Machine-learning estimates, not calculations

cadmium(0001)/barium sulfate (100) interface / estimated r²SCAN+rVV10 (remark: this method failed a lab check: a work of adhesion's change between two substrates) / ideal work of separation: 0.36 J/m²
hexagonal BaAg₅(11-21) covered by titanium disilicide (010) (Cmcm) / estimated r²SCAN+rVV10 / ideal work of separation: 1.89 J/m²
cerium(111)/Mo-terminated trimolybdenum silicide (110) interface / estimated r²SCAN+rVV10 (remark: this method has passed no lab check, and failed one on pairs that react) / ideal work of separation: 3.76 J/m²
niobium(110)/tantalum pentoxide (110) interface / estimated r²SCAN+rVV10 (remark: this method failed a lab check: a work of adhesion's change between two substrates) / ideal work of separation: 2.03 J/m²
I4/mmm Hf3Te2(001) on Fd-3m ZrMo2(100) / estimated r²SCAN+rVV10 / ideal work of separation: 2.03 J/m²
cubic hafnium dodecaboride (100) covered by bcc tantalum(110) / estimated r²SCAN+rVV10 / ideal work of separation: 5.49 J/m²
I4/mcm Hf2Si(001) on Cmcm CrB(010) / estimated r²SCAN+rVV10 / ideal work of separation: 5.85 J/m²
monoclinic bismuth dioxide (100) covered by cubic iron disulfide (100) / estimated r²SCAN+rVV10 / ideal work of separation: 0.5 J/m²
cubic zirconium oxysulfide (110) covered by tetragonal zinc tin phosphide (110) / estimated r²SCAN+rVV10 / ideal work of separation: 1.27 J/m²
tetragonal zirconia(100) covered by cubic ZrMo₂(100) / estimated r²SCAN+rVV10 (remark: this method failed a lab check: work of separation) / ideal work of separation: 2.38 J/m²
P21/c Co2Al9(001) on P-3m1 PtS2(0001) / estimated r²SCAN+rVV10 (remark: this method failed a lab check: work of separation) / ideal work of separation: 1.23 J/m²
L21 Co₂FeAl(110) covered by tetragonal tungsten monoboride (112) / estimated r²SCAN+rVV10 / ideal work of separation: 4.12 J/m²
Fm-3m Al(100) on R-3c IrF3(01-12) / estimated r²SCAN+rVV10 (remark: this method failed a lab check: work of separation) / ideal work of separation: 2.26 J/m²
monoclinic gallium(III) selenide (010) covered by hexagonal copper(II) sulfide (0001) / estimated r²SCAN+rVV10 (remark: this method failed a lab check: work of separation) / ideal work of separation: 0.61 J/m²
R-3m PdCoO2(0001) on I4/mmm In(101) / estimated r²SCAN+rVV10 / ideal work of separation: 3.67 J/m²
rhombohedral Ca₂PI(10-14) covered by rhombohedral Sr₃P₂O₈(01-12) / estimated r²SCAN+rVV10 / ideal work of separation: 0.71 J/m²